Properties predicted by machine learning for possibly hypothetical materials (not simulated directly)

ML-r2SCAN run on SnGa₂Ca₅ in #140 finished: universal elastic anisotropy index = 0.9